Predictions of a model fitted to DFT (not simulated directly)

Compound	Space group	Theory	Estimated band gap [eV]
CaSb2O4	C2/m	ML-HSE06	3.63
Cs2UO2Cl4·2H2O	P-1	ML-HSE06	4.26
BiSbS4	C2/m	ML-G0W0 with spin-orbit coupling	1.35
Ag5Sr4K15Sb6As2	R-3m	ML-HSE06	1.58
Bi6Fe3In2Al	P-3m1	ML-HSE06	0.00
ScHfC2N5	P2_1/m	ML-HSE06	2.98
Ir4FeTe4	Pbam	ML-HSE06	0.00
GeH15C15O6F	Immm	ML-HSE06	4.08
TaHf2Ba2NaO9	Cmcm	ML-HSE06	4.31
Ta7O13	P-1	ML-HSE06	0.53
BiZr2Rb3C2O11	I-43m	ML-HSE06+D3	4.73
GaCd2AgSe4	I-4	ML-HSE06	1.34